Gd$_2$Y$_7$Pt$_2$N$_4$ (space group P2$_1$/c, no. 14) was studied in ML-r2SCAN, where its spin polarisation at Fermi level equals 12 %.
Within ML-r2SCAN, W$_3$CrB$_2$ (space group Fmm2, no. 42) is found to have a spin polarisation at Fermi level of 6 %.
La$_3$CuGe$_3$ (space group Imm2, no. 44) was studied in ML-r2SCAN, where its spin polarisation at Fermi level equals 14 %.
Within ML-r2SCAN, Sc$_2$Ru$_3$In (space group R-3m, no. 166) is found to have a spin polarisation at Fermi level of -5 %.